NiAl(110) on ZnF2(110) (rutile structure) by ML-r2SCAN+rVV10 (remark: this method failed a lab check) -> contact angle 129 degrees
AlN(101̄0) with an AgMg(110) overlayer by ML-r2SCAN+rVV10 (remark: this method failed a lab check) -> contact angle 50 degrees
NiAl(110) on Sn-ended SrSnO3(010) (orthorhombic perovskite structure) by ML-r2SCAN+rVV10 (remark: this method failed a lab check) -> contact angle 89 degrees
Fe(110) on BeO(11−20) (wurtzite structure) by ML-r2SCAN+rVV10 (remark: this method failed a lab check) -> contact angle 128 degrees
Nb(110) on C(111) (diamond structure) by ML-r2SCAN+rVV10 (remark: this method failed a lab check) -> contact angle 78 degrees
LiF(110) with a Tl(0001) overlayer by ML-r2SCAN+rVV10 (remark: this method failed a lab check) -> contact angle 106 degrees
RuO₂(110) with a RuAl(110) overlayer by ML-r2SCAN+rVV10 (remark: this method failed a lab check) -> contact angle 87 degrees
Ga(010) on Si2N2O(110) (sinoite structure) by ML-r2SCAN+rVV10 (remark: this method failed a lab check) -> contact angle 83 degrees
Sr-terminated SrHfO₃(010) with an Ir(001) overlayer by ML-r2SCAN+rVV10 (remark: this method failed a lab check) -> contact angle 127 degrees
SrO(110) with a Ta(110) overlayer by ML-r2SCAN+rVV10 (remark: this method failed a lab check) -> contact angle 108 degrees
MgGa₂O₄(001) with an Ir(111) overlayer by ML-r2SCAN+rVV10 (remark: this method failed a lab check) -> contact angle 129 degrees
Ca-terminated CaSnO₃(010) with a Sb(0001) overlayer by ML-r2SCAN+rVV10 (remark: this method failed a lab check) -> contact angle 74 degrees
B-terminated TiB₂(0001) with a Cu₃Au(111) overlayer by ML-r2SCAN+rVV10 (remark: this method failed a lab check) -> contact angle 0 degrees
Ni(111) on W2C(111) (ζ-Fe2N structure) by ML-r2SCAN+rVV10 (remark: this method failed a lab check) -> contact angle 53 degrees
NbN(001) with an Al₃Sc(111) overlayer by ML-r2SCAN+rVV10 (remark: this method failed a lab check) -> contact angle 77 degrees
V₂C(111) with a Cu(001) overlayer by ML-r2SCAN+rVV10 (remark: this method failed a lab check) -> contact angle 51 degrees
MoB₂(101̄4) with an Al(111) overlayer by ML-r2SCAN+rVV10 (remark: this method failed a lab check) -> contact angle 1 degrees
Rh(001) on C(110) (diamond structure) by ML-r2SCAN+rVV10 (remark: this method failed a lab check) -> contact angle 44 degrees
Sc₂Si₂O₇(110) with a NiAl(110) overlayer by ML-r2SCAN+rVV10 (remark: this method failed a lab check) -> contact angle 130 degrees
BaWO₄(101) with a TiN(001) overlayer by ML-r2SCAN+rVV10 (remark: this method failed a lab check) -> contact angle 131 degrees
Si-terminated CoSi(111) with a Ni(111) overlayer by ML-r2SCAN+rVV10 (remark: this method failed a lab check) -> contact angle 53 degrees
Ag(001) on ZrC(110) (rock salt structure) by ML-r2SCAN+rVV10 (remark: this method failed a lab check) -> contact angle 31 degrees
corundum-structured Al₂O₃(0001) with a Tl(0001) overlayer by ML-r2SCAN+rVV10 (remark: this method failed a lab check) -> contact angle 66 degrees
BaO(001) with a Cr(110) overlayer by ML-r2SCAN+rVV10 (remark: this method failed a lab check) -> contact angle 131 degrees